Machine-learning estimates for known or invented materials.

We ran ML-r²SCAN+rVV10 on cubic TbMg(110)/orthorhombic CdP$_{2}$(100) (remark: this method failed a lab check) and found that its work of separation is 1.8 J/m².